| Crystal | Space group | System | Functional | Remark | E_vac − E_VBM [eV] |
|---|---|---|---|---|---|
| ordered KBr₀.₂Cl₀.₈(11-20) slab | R-3m, No. 166 | - | ML-r2SCAN+rVV10 | - | 5.86 |
| PaVO₅(001) slab | C2/c, No. 15 | - | ML-r2SCAN | - | 7.94 |
| NaSb₃O₄Br₂(010) slab | Amm2, No. 38 | - | ML-r2SCAN | - | 6.13 |
| Ca4Sb6O13 | I41 | (110) surface | ML-r2SCAN+rVV10 | - | 5.38 |
| Ca₈Ga₂As₂Se₇(10-12) slab | P-3m1, No. 164 | - | ML-r2SCAN+rVV10 | - | 3.75 |
| Rb4Zn7Sn6Sb10 | R3c | (11-20) surface | ML-r2SCAN | - | 3.88 |
| MnZrF₆ (manganese hexafluorozirconate) | Fm-3m, No. 225 | (110)-oriented surface | ML-r2SCAN | - | 6.90 |
| BaLu₁₄Cu₂Se₂₃(0001) slab | R-3m, No. 166 | - | ML-r2SCAN+rVV10 | - | 5.21 |
| Rb₄Sn₃F₁₀(010) slab | Cmce, No. 64 | - | ML-r2SCAN | - | 4.99 |
| Be₃Zn₂TeSe₄(100) slab | Imm2, No. 44 | - | ML-r2SCAN+rVV10 | - | 5.88 |
| Be₂B₂O₅(120) slab | Pmm2, No. 25 | - | ML-r2SCAN | - | 7.14 |
| CuIn₂Na₂Sb₂PTe₂(001) slab | I-4m2, No. 119 | - | ML-r2SCAN+rVV10 | - | 3.72 |
| ordered Rb₀.₅Li₀.₅I(40-1) slab | C2/c, No. 15 | - | ML-r2SCAN | - | 5.94 |
| Na₂AgCeCl₈(111) slab | P-1, No. 2 | - | ML-r2SCAN+rVV10 | - | 7.43 |
| B₃H₅C₁₃F₁₀(001) slab | Cm, No. 8 | - | ML-r2SCAN+rVV10 | - | 6.38 |
| DyInO₃ (dysprosium indate) | C2, No. 5 | (131)-oriented surface | ML-r2SCAN | 4f levels left out | 5.78 |